Q: What does ML-r2SCAN+rVV10 give for C13H32Br2N2O2 [P1]?
A: The hole effective mass is 17 m_e.